Surrogate-model predictions

[ML-estimated r2SCAN+rVV10] bcc Mo(110) on top of cubic Ca(100): work of separation = 2.25 J/m²
[ML-estimated r2SCAN+rVV10] Fm-3m YB12(100) on P63/mmc Nb2AlC(0001): work of separation = 4.97 J/m²